ML-r2SCAN gives NiTc3 [P63/mmc] a plasma frequency of 5.40 eV.
ML-r2SCAN predicts that the Ti-Rh-In compound Ti$_2$Rh$_2$In [P4/mbm] has a plasma frequency of 3.29 eV.
ML-r2SCAN predicts that the Li-Ba-In compound LiBa$_4$In$_3$ [R-3m] has a plasma energy in r2SCAN of 2.71 eV.
ML-r2SCAN predicts that the nickel americium selenide Ni$_3$Am$_2$Se$_2$ [R-3m] has a plasma frequency of 1.92 eV.
ML-r²SCAN, from the Fermi surface predicts that the Cr-Be compound Cr$_8$Be$_5$ [R-3m] has a mean plasma frequency of 1.77 eV.
ML-r2SCAN gives the lithium boride Li$_2$B$_{29}$ [Imm2] a plasma frequency of 2.21 eV.
ML-r2SCAN gives Ag5Zn2Al [Pbam] a plasma frequency of 7.65 eV.
ML-r2SCAN gives the Ca-Ir-Pt-Al compound Ca$_2$IrPt$_3$Al$_4$ [P-4m2] a plasma frequency of 4.35 eV.
ML-r2SCAN predicts that the La-Ag-Al compound La$_{23}$AgAl$_{72}$ [P-6m2] has a plasma frequency of 2.29 eV.
ML-r2SCAN gives the Cu-Hf compound Cu$_2$Hf [Cmmm] a plasma frequency of 4.02 eV.
ML-r2SCAN gives Mn$_6$Al$_2$ON [Fm-3m] a plasma frequency of 3.00 eV.
ML-r2SCAN gives Sr$_{16}$Mn$_7$Sn$_{24}$Pt$_{32}$Rh [C222] a plasma frequency of 2.61 eV.
ML-r²SCAN, from the Fermi surface gives the Ag-Zn compound Ag$_5$Zn$_4$ [I4/mmm] a mean plasma frequency of 8.38 eV.
ML-r2SCAN predicts that La$_8$Mn$_2$Zn$_6$Sn$_4$Au$_3$ [C2/c] has a plasma frequency of 1.62 eV.
ML-r2SCAN gives the Fe-Pd-Ir compound Fe$_3$Pd$_4$Ir$_2$ [C2/m] a plasma frequency of 3.72 eV.
ML-r2SCAN predicts that TbIrAgGe2 [I-4m2] has a plasma frequency of 4.40 eV.